Task: estimate the ML-r2SCAN meta-GGA result for PdTi<sub>5</sub>Sn<sub>2</sub> (space group Immm).
Answer: interband ε2 (5 eV) 9